# Properties predicted by machine learning for real and hypothetical materials (not first-principles results)

Calculations on CaSn3Se4 (space group Cmmm) with ML-HSE06 yield a predicted band gap of 0.11 eV. Calculations on the (150) surface of Cu3FeRh4O9 (space group Cmc21) (from the bulk band edges) with ML-HSE06 yield an ionization potential of 5.69 eV. With ML-r2SCAN, we obtain for the (101) surface of Sc2ZrO5 (space group C2/c) an ionization potential of 6.64 eV. Calculations on the crystalline Ni3Ru/HfO2 interface, with 4.5 interfacial O atoms per nm² with ML-r2SCAN (remark: a learned potential made the glass; this method failed a lab check) yield an effective work function of 5.28 eV. Calculations on AgScGe2O6 (space group R-3) with ML-PBE0 yield a formation energy of -1.96 eV/atom. With an ML model of the study of adsorption in HSE06+D4 (starting from r2SCAN's structures), we obtain for the (116) facet of InIrPd4 (space group P4/mmm) an adsorption energy of H by HSE06+D4 of -0.86 eV. With ML-r2SCAN with HSE06 band edges, we obtain for an YB2 contact to ZnTe(110) (remark: this method failed a lab check) an electron barrier of 0.95 eV. With ML-HSE06+D3, we obtain for Be15WS16 (space group I-43m) a predicted band gap of 1.25 eV.